Machine-learning estimates, not calculations

* rutile GeO2, As on O's site next to Sc on Ge's site: ML-estimated HSE06 (remark: shallow levels aren't counted) transition level for 0/-1 relative to the VBM 2.16 eV
* zinc-blende GaAs, nearest-neighbor pair of Si substituting for As and a Na_Ga substitution: ML-estimated HSE06 binding energy of the complex formed via Na_Ga(0) + Si_As(-1) → Na_Ga–Si_As(-1) 0.43 eV